Estimates for ideal, clean interfaces

ML-r²SCAN+rVV10 run on rhombohedral Pt2Te3(0001)/ilmenite-type CaSnO3(0001) junction (remark: this method failed a lab check: work of separation) finished: work of separation per unit area = 0.36 J/m2
ML-r²SCAN+rVV10 run on hexagonal Nb3Te4(10-10)/α-Co2Si(100) junction finished: work of separation per unit area = 2.79 J/m2
ML-r²SCAN+rVV10 run on tetragonal WSi2(101)/cubic Laves phase YRh2(110) junction finished: work of separation per unit area = 4.09 J/m2
ML-r²SCAN+rVV10 run on cubic MgAu(111)/rhombohedral NaYS2(0001) junction (remark: this method failed a lab check: work of separation) finished: work of separation per unit area = 0.6 J/m2
ML-r²SCAN+rVV10 run on monoclinic CoGe(110)/tetragonal Ba2ZnN2(101) junction (remark: this method failed a lab check: work of separation) finished: work of separation per unit area = 1.31 J/m2
ML-r²SCAN+rVV10 run on orthorhombic Sr2Nb2O7(010)/cubic CaSe(100) junction finished: work of separation per unit area = 0.51 J/m2
ML-r²SCAN+rVV10 run on tetragonal Sn(100)/hexagonal Ta2AlC(0001) junction finished: work of separation per unit area = 3.28 J/m2
ML-r²SCAN+rVV10 run on Pm-3m YPt3(100) on P-3m1 AgScSe2(0001) (remark: this method failed a lab check: work of separation) finished: work of separation per unit area = 1.59 J/m2
ML-r²SCAN+rVV10 run on body-centered cubic Nb(110)/α-Li2O(111) junction (remark: this method failed a lab check: work of separation) finished: work of separation per unit area = 0.62 J/m2
ML-r²SCAN+rVV10 run on cubic VFeSb(110)/rhombohedral KPrS2(10-14) junction finished: work of separation per unit area = 0.96 J/m2
ML-r²SCAN+rVV10 run on hexagonal NiAs(10-10)/rhombohedral InBO3(10-11) junction (remark: this method failed a lab check: work of separation) finished: work of separation per unit area = 0.69 J/m2
ML-r²SCAN+rVV10 run on film of Pb(001) on OsO2(101) (rutile structure) (remark: this method has passed no lab check, and failed one on pairs that react) finished: interface separation energy = 1.05 J/m2
ML-r²SCAN+rVV10 run on Fm-3m Cu(111) on F-43m BeSe(111)A (remark: this method failed a lab check: work of separation) finished: work of separation per unit area = 1.18 J/m2
ML-r²SCAN+rVV10 run on I4/mcm W2B(001) on Fm-3m LiCl(100) (remark: this method failed a lab check: work of separation) finished: work of separation per unit area = 0.51 J/m2
ML-r²SCAN+rVV10 run on orthorhombic Ge2ON2(110)/orthorhombic GeSe(001) junction finished: work of separation per unit area = 0.89 J/m2
ML-r²SCAN+rVV10 run on monoclinic HfTe3(001)/cubic GaAs(110) junction (remark: this method failed a lab check: work of separation) finished: work of separation per unit area = 0.4 J/m2
ML-r²SCAN+rVV10 run on monoclinic Ni5Ge3(110)/cubic GaN(111)A junction (remark: this method failed a lab check: work of separation) finished: work of separation per unit area = 2.81 J/m2
ML-r²SCAN+rVV10 run on cubic LaSe(100)/Cu3Au-type VIr3(100) junction finished: work of separation per unit area = 2.71 J/m2
ML-r²SCAN+rVV10 run on cubic Laves phase LuIr2(100)/cubic NaCl(100) junction (remark: this method failed a lab check: work of separation) finished: work of separation per unit area = 0.61 J/m2
ML-r²SCAN+rVV10 run on film of Au(111) on SnO(001) (litharge structure) (remark: this method failed a lab check: a work of adhesion's change between two substrates) finished: interface separation energy = 1.07 J/m2
ML-r²SCAN+rVV10 run on hexagonal NbSe2(0001)/tetragonal Cu2HgSiTe4(001) junction (remark: this method failed a lab check: work of separation) finished: work of separation per unit area = 0.44 J/m2
ML-r²SCAN+rVV10 run on Pm-3m YbIn(111) on Im-3m Nb(110) finished: work of separation per unit area = 2.58 J/m2
ML-r²SCAN+rVV10 run on rhombohedral PtTe(0001)/tetragonal Ti3Ge(110) junction finished: work of separation per unit area = 1.75 J/m2
ML-r²SCAN+rVV10 run on CsCl-type VTc(110)/oP10-CrB4(101) junction finished: work of separation per unit area = 4.57 J/m2